rhombohedral Na₃Co₅Sn₂F₂₆ (R-3m, no. 166) was studied in ML-HSE06, where its estimated bandgap energy equals 4.07 eV.
I-42d AgGaTe2(110) on F-43m SiSn(110) was studied in ML-r2SCAN+rVV10 with HSE06 band edges, where its valence band step from the substrate to the film equals -0.59 eV.
Within ML-r2SCAN+rVV10 with HSE06 band edges, Rh(001) on MgF2(100) (rutile structure) is found to have a barrier height Φ_Bn of 3.22 eV.
amorphous Ta43Se44S13 was studied in ML-r2SCAN+rVV10 (remark: a learned potential made the glass), where its mass density equals 9.11 g/cm³.
the Y impurity in Al at T = 550 K was studied in ML-r2SCAN, where its ΔG_seg (bulk → GB) equals -0.93 eV.
1L WS₂ supported on VTe₂ was studied in ML-r2SCAN+rVV10 with HSE06 band edges (remark: this method failed a lab check), where its barrier height Φ_Bn equals 1.06 eV.
Within ML-r2SCAN+rVV10, CaSO₄(100)/LaRu₂(111) (remark: this method failed a lab check) is found to have a work of separation (WoS) of 0.93 J m⁻².
Within ML-r2SCAN, hexagonal LaSeF (P6₃/mmc, no. 194) (remark: without LO-TO splitting) is found to have a maximum zone-center phonon frequency (no LO-TO splitting) of 306 cm-1.
amorphous Ba45In28Sn27 oxide was studied in ML-r2SCAN+rVV10 (remark: a learned potential made the glass), where its formation energy relative to the pure elements equals -2.25 eV atom⁻¹.
Within ML-r2SCAN, tetragonal InTe₃ (P4/nmm, no. 129) is found to have a resistivity ρ at 300 K of 38.8 μΩ-cm.
A carbon-for-antimony substitution in cubic Y₃Au₃Sb₄ (I-43d, no. 220) was studied in ML-r2SCAN with HSE06 band edges (remark: further charges may be stable), where its (0/−1) level relative to the valence band maximum equals 0.31 eV.
Within ML-r2SCAN+rVV10, Ag(001)/YAlO₃(100) (remark: this method failed a lab check) is found to have an interfacial cleavage energy of 0.93 J m⁻².
cubic Rb₂S (321) (Fm-3m, no. 225) (from the bulk band edges) was studied in ML-r2SCAN+rVV10, where its VBM depth below vacuum equals 3.12 eV.
Within ML-r2SCAN, tetragonal Rh₃Ir (102) (P4/mmm, no. 123) is found to have a work function of 5.10 eV.
Within an ML model of a dielectric-dependent hybrid + SOC, the junction between β-Al₀.₇₅In₀.₂₅GaO₃ and β-(Al₀.₇₅Ga₀.₂₅)₂O₃, pseudomorphic on β-Al₀.₇₅Ga₁.₂₅O₃(010) (remark: this method failed a lab check) is found to have a conduction band step from the first layer to the second layer of 1.05 eV.
Within ML-r2SCAN+rVV10, a two-layer Na₂Pt(OH)₆ slab (remark: this method failed a lab check) is found to have a reversible work of separation per unit interface area of 0.620 J m⁻².
amorphous P53Hf47 oxynitride with 18% N was studied in ML-r2SCAN+rVV10 (remark: a learned potential made the glass), where its formation energy relative to the pure elements equals -2.71 eV atom⁻¹.
the junction between AlPSb (Sb content 93.75%) and In₀.₁₂₅Al₀.₈₇₅As₀.₅Sb₀.₅, pseudomorphic on InP(001) was studied in ML-HSE06 + SOC (remark: this method failed a lab check), where its conduction band step from the first layer to the second layer equals 0.05 eV.
A molybdenum-for-vanadium substitution in tetragonal LuVO₄ (I4₁/a, no. 88) was studied in ML-HSE06 (remark: further charges may be stable), where its (+1/0) level relative to the valence band maximum equals 3.30 eV.
the junction between AlAsSb (Sb content 75%) and In₀.₈₁₂₅Ga₀.₁₈₇₅As₀.₆₂₅P₀.₃₇₅, pseudomorphic on AlP₀.₆₂₅Sb₀.₃₇₅(001) was studied in ML-HSE06 + SOC (remark: this method failed a lab check), where its valence band step from the second layer to the first layer equals 0.40 eV.
Within ML-r2SCAN, VRh₃ in contact with CdSe(000-1) is found to have an interfacial energy γ of 0.87 J m⁻².
Within ML-r2SCAN, ZrIr₂ in contact with β-Ga₂O₃(010) is found to have an interfacial energy γ of 0.53 J m⁻².
cubic Mg₂AuZn (Fm-3m, no. 225) was studied in ML-r2SCAN, where its estimated bandgap energy equals 0.00 eV.
orthorhombic SrBi₂F₁₂ (Fmmm, no. 69) was studied in ML-r2SCAN+rVV10, where its electron band mass equals 0.96 m_0.